Estimates from a network trained on simulations for possibly hypothetical materials

Within ML-DFT-r2SCAN, the (116) facet of In₅Cu₂Ni (space group I4/mmm, no. 139) is found to have a workfunction of 4.2 eV.

Within ML-DFT-r2SCAN, As₃O₆B (space group P-1, no. 2) is found to have a bulk modulus of 13 GPa.

Within ML-r2SCAN, quasi-harmonic to first order, Ni₃NbRh₄ (space group P6₃/mmc, no. 194) is found to have a r2SCAN-calculated average linear thermal expansivity at room temperature of 10 ×10⁻⁶ K⁻¹.

Within ML-DFT-r2SCAN, the (111) facet of Ga₂FeZn (space group P4/mmm, no. 123) is found to have a workfunction of 4.5 eV.

AcB₃O₆ (space group R-3c, no. 167) was studied in ML-DFT-r2SCAN, where its high-frequency dielectric constant ε∞ (r2SCAN) equals 2.8.

the rhombohedral RbSmO₂ (0001)/tetragonal SnO₂ (110) interface was studied in ML-r2SCAN+rVV10 (remark: this method failed a lab check), where its work of separation equals 0.6 J/m2.

Within ML-DFT-r2SCAN, ZnLaPO (space group R-3m, no. 166) (remark: without LO-TO splitting) is found to have a maximum zone-center phonon frequency (no LO-TO splitting) of 423 1/cm.

the Sn (101)–1L HfSe₂ interface was studied in ML-r2SCAN+rVV10, where its rigid work of separation equals 0.4 J/m2.

amorphous Zr70Al20Zn10 oxide was studied in ML-r2SCAN with HSE06's shift (remark: a learned potential made the glass; this method failed a lab check), where its predicted E_Tauc equals 5.2 eV.

NiZnY₂Se₅ (space group Imm2, no. 44) was studied in ML-r2SCAN+rVV10, where its electron effective mass equals 0.8 m₀.

the SrZrₓSn₁₋ₓO₃ (x = 0.25)/LaGaₓSc₁₋ₓO₃ (x = 0.25) interface on BaSn₀.₅Ge₀.₅O₃(001) was studied in an ML model of a dielectric-dependent hybrid+SOC (remark: this method failed a lab check), where its barrier height for holes going from the first layer to the second layer equals -0.6 eV.

Sr₃Te₂Os₆Pb₉O₂₄ (space group P2/m, no. 10) was studied in ML-r2SCAN+rVV10, where its bulk modulus equals 98 GPa.

Within ML-r2SCAN+rVV10, the β′-NbRu (111)/hexagonal Mg (0001) interface (remark: this method failed a lab check) is found to have a work of separation of 2.9 J/m2.

Within ML-DFT-r2SCAN, Rh₃Mo₃I₂BrO₁₂ (space group C2/m, no. 12) is found to have a low-frequency dielectric constant of 10.

Within ML-DFT-r2SCAN, Rh₅Ru₃ (space group P-6m2, no. 187) is found to have a predicted band-gap energy of 0.0 eV.

a Cu₂Sb contact to AlGaN₂ (0001) was studied in ML-DFT-r2SCAN, where its interface energy equals 1.4 J/m2.

Within ML-r2SCANh, Sr5Ag12MnSi6Se24 (space group C2) is found to have a formation energy of -0.9 eV atom⁻¹.

Mn on Sc's site in YSc3O6 (space group P21/m) was studied in an ML model of the study of a defect (r2SCAN, against HSE06's band edges, with one trapped carrier's self-interaction removed) (remark: further charges may be stable), where its ΔEf of the defect at midgap under optimal growth conditions for its formation equals 0.2 eV.

C₃H₈INO₂ (space group Cmmm, no. 65) was studied in ML-r2SCAN+rVV10, where its formation energy equals -0.4 eV atom⁻¹.

Np3O7F (space group Cmmm) was studied in ML-r2SCAN+U, where its formation energy equals -3.3 eV atom⁻¹.

Within ML-DFT-r2SCAN, the (211) facet of phenacite-type lithium tungstate is found to have a surface energy γ of 0.5 J/m2.

Within ML-r2SCAN+rVV10 with HSE06 band edges, the pyrite CoS₂ (100)/zircon-type ZrSiO₄ (110) contact (remark: this method failed a lab check) is found to have a ΦBn of 2.3 eV.

Within ML-DFT-r2SCAN, NaP₃S₉ (space group P2₁2₁2₁, no. 19) is found to have a hole effective mass mh* of 5 m₀.

Within ML-DFT-r2SCAN, ordered Si₀.₇₅Sn₀.₂₅O₂ (space group P-1, no. 2) is found to have a high-frequency dielectric constant ε∞ (r2SCAN) of 2.6.